Sr₃Ca₉Ge₄Bi₂ (Cm) by ML-r2SCAN => predicted electronic band gap 0.35 eV
amorphous Al0.8Ti0.2O0.97N0.42 on GaN by ML-r2SCAN with hybrid band edges (remark: a learned potential made the glass; this method failed a lab check) => conduction-band edge of Al₀.₈Ti₀.₂O₀.₉₇N₀.₄₂ above that of GaN 1.33 eV
Y8Bi7Te9 (Pmm2) by ML-r2SCAN+rVV10 => ΔE_f -1.23 eV per atom
BaAg₂CaV₂O₈ (P-3) by ML-r2SCAN => ε_s 14.5
cubic PtAl (110)/rhombohedral double perovskite Ba₂BiSbO₆ (11-20) Schottky contact by ML-r2SCAN+rVV10 with HSE06 band edges (remark: this method failed a lab check) => n-type barrier height 0.95 eV
BiTeSe₃ (P2₁/m) by ML-HSE06 => predicted electronic band gap 0.00 eV
K2PtAg2 (R-3m), (0001) surface by ML-RPBE => RPBE ΔE_ads(*O) 0.45 eV
palladous bromide (Pnnm) by ML-r2SCAN => predicted electronic band gap 0.94 eV
BaZr₁₁Zn₂N₁₀ (Cmcm) by ML-r2SCAN => shear modulus 104 GPa
amorphous ZrO₂ covered by Ru₃Bi by ML-r2SCAN (remark: a learned potential made the glass) => rigid work of separation 0.21 J m⁻²
junction between AlSb₀.₈₇₅P₀.₁₂₅ and InP₀.₈₇₅As₀.₁₂₅, (001) orientation, at the in-plane lattice constant of InP by ML-HSE06+SOC (remark: this method failed a lab check) => conduction-band edge of InAs₀.₁₂₅P₀.₈₇₅ above that of AlP₀.₁₂₅Sb₀.₈₇₅ -0.63 eV
Sr₂HgSn(111) (Fm-3m) by ML-r2SCAN+rVV10 => IP 2.75 eV
KTh2(AsO4)3 (Ima2), (010) surface by ML-r2SCAN => IP 6.86 eV
ZnO (Fm-3m), (100) surface, from the bulk band edges by ML-r2SCAN => IP 5.22 eV
RbNiSe₃ (C2/c) by ML-r2SCAN+rVV10 => predicted electronic band gap 0.46 eV
LiZnPtSn (F-43m) by ML-r2SCAN+rVV10 => B_0 114 GPa